Surrogate-model predictions for real and hypothetical materials (not calculations):

Calculations on the (112̄0) facet of AgCoO₂ (R3̄m, No. 166) (from the bulk band edges) with ML-hybrid DFT (HSE06) yield an ionization energy of 5.92 eV.
Calculations on the (134̄1) facet of MgS (R3m, No. 160) (from the bulk band edges) with ML-r²SCAN+rVV10 yield an ionization energy of 6.74 eV.